These calculated values have been blurred a little, so none is exact.

Density functional theory with approximate HSE puts the pairing energy (positive = bound) for neutral defects for the Ca–Ca complex (Ca_Y–Ca_Y) in cubic Y2O3 at about 0.48 eV.
The predicted work of separation (WoS) for a film of orthorhombic YFeO3(100) on perovskite YCrO3(100), using approximate r2SCAN+rVV10, is about 3.43 J/m2.
Our approximate HSE estimate of the metastable (7+/6+) transition level below the conduction band for C on O's site next to C on O's site in HfZrO4 (Pc, an ordered alloy) (remark: the host may rearrange around C_O–C_O(+6); C_O–C_O(+6) may not be converged; a level of C_O–C_O may be missing) is 5.30 eV.
The change in the band offsets of Si0.75Ge0.25 relative to Si obtained with approximate r²SCAN for the Si0.75Ge0.25/Si(001) interface containing O interstitials (1.69×10¹⁴ per cm²) (remark: the alloy is an ordered stand-in; a nearly equal site gives another shift) is 0.06 eV.
Applied to the P–vacancy complex (P_Si–V_Hf) in HfSiO4 (I41/amd, No. 141) (remark: P_Si–v_Hf can rearrange into a lower defect), approximate HSE gives the pairing energy (positive = bound) for neutral defects as about 5.5 eV.
